# Approximate values from a learned model for known or invented materials (not calculations)

With ML-DFT-r2SCAN, we obtain for an Au3In/AlN(0001) Schottky contact an interfacial energy of 1.57 J m⁻².
Calculations on the point defect Cr_Hf in Hf3GeO8 in P-43m, No. 215 (defect formation energy minimized over growth conditions) with ML-r²SCAN with HSE06 band edges (remark: further charges may be stable) yield an E_form (EF at midgap) of 1.06 eV.
Calculations on an Au5Sn/ZnO(10-10) Schottky contact with ML-DFT-r2SCAN yield an interfacial energy of 0.49 J m⁻².
With an ML model of a dielectric-dependent hybrid with spin–orbit coupling, we obtain for the junction between KTaxSb1−xO3 (x = 0.25) and SrxPb1−xSnO3 (x = 0.5), pseudomorphic on LSAT(001) (remark: this method failed a lab check) a ΔEv (KTa0.25Sb0.75O3 relative to Sr0.5Pb0.5SnO3) of -1.44 eV.
Calculations on the Fe(NO3)2(111) surface in Pbca, No. 61 with ML-DFT-r2SCAN yield an E_vac − E_VBM of 5.88 eV.
Calculations on ThNCl in R-3m, No. 166 with ML-r²SCAN, quasi-harmonic to first order yield a mean linear thermal expansion coefficient at room temperature from r2SCAN of 12.4 ppm/K.
With ML-r²SCAN+rVV10, we obtain for P-6m2 WC(11-20) covered by P63mc MgTe(10-10) (remark: this method failed a lab check) a work of separation (WoS) of 1.65 J m⁻².
Calculations on a Zr3Co/a-HfO2 gate stack, with 4.5 interfacial O atoms per nm² with ML-DFT-r2SCAN (remark: a learned potential made the glass) yield an unrelaxed work of separation of 3.60 J m⁻².
With ML-r²SCAN+rVV10, we obtain for the HgIn2Te2(121) surface in Ibam, No. 72 an E_vac − EF of 4.42 eV.
With ML-r²SCAN+rVV10, we obtain for monolayer ZrSe3 on Al(110) an unrelaxed work of separation W_sep of 1.30 J m⁻².
With ML-DFT-r2SCAN, we obtain for a crystalline HfWN2/a-SiO2 gate stack (remark: a learned potential made the glass; this method failed a lab check) an effective work function of the metal on the dielectric of 4.56 eV.
With ML-r²SCAN+rVV10, we obtain for Fm-3m TbAs(100) on Cmce BaSiN2(010) (remark: this method failed a lab check) a work of separation (WoS) of 0.47 J m⁻².
Calculations on an amorphous SiO2–HfO2 dielectric stack whose actinium oxide interlayer contains 3.6×10¹⁴ cations per square centimetre with ML-DFT-r2SCAN (remark: a learned potential made the glass; this method failed a lab check; the HfO2 is largely crystalline) yield a change in threshold voltage of -0.599 V.
Calculations on the (10-12) surface of Sr5Sc5AlGe6 in P63/mcm with ML-DFT-r2SCAN yield an E_vac − EF of 2.91 eV.
Calculations on Mg4TiNbCo4 in Cmmm, No. 65 with ML-DFT-r2SCAN yield an E_f of -0.05 eV/atom.
Calculations on Ta2N3F in Amm2 with ML-DFT-r2SCAN yield an average electron effective mass of 0.47 mₑ.
Calculations on NbCo3Au2 in P-3m1, No. 164 with ML-DFT-r2SCAN yield an estimated VBM–CBM gap of 0.00 eV.
With ML-HSE06 with spin–orbit coupling, we obtain for the junction between InxAl1−xAs (x = 0.875) and In0.25Al0.75As0.1875Sb0.8125, pseudomorphic on InP(001) (remark: this method failed a lab check) a ΔEv (In0.875Al0.125As relative to In0.25Al0.75As0.1875Sb0.8125) of -0.48 eV.
With ML-DFT-r2SCAN, we obtain for a largely disordered CdPt/a-ZrO2 gate stack, with 2 interfacial O atoms per nm² (remark: a learned potential made the glass; this method failed a lab check) an effective work function of the metal on the dielectric of 4.95 eV.
With ML-DFT-r2SCAN, we obtain for the (100) surface of AgGaSnSiP4 in I-4 a surface formation energy of 0.85 J m⁻².
Calculations on the As2UO6(10-11) surface in P-31m, No. 162 with an ML model of the study of adsorption in HSE06 (starting from r²SCAN's structures) yield a HSE06 adsorption energy of H of -0.15 eV.
With ML-DFT-r2SCAN, we obtain for the point defect V_Co^{0} in BeGa26Co27 in F-43m, No. 216 (Co-rich chemical potentials) an energy of formation of -0.16 eV.
With ML-r²SCAN+U, we obtain for Mn6O11 in P1, No. 1 (remark: without LO-TO splitting) an ω_max(Γ) of 721 cm⁻¹.
Calculations on Sr5Dy3Sc3Pt4O21 in P-1 with ML-DFT-r2SCAN (remark: 4f levels left out) yield an estimated VBM–CBM gap of 2.13 eV.